Learned estimates of DFT results for real and hypothetical materials.

When a tetragonal Cu4KTe2S(110) slab [P4/mmm] is calculated with ML-DFT-r2SCAN, the energy of hydrogen adsorption with the regularized-restored SCAN (r²SCAN) functional is 0.0 eV.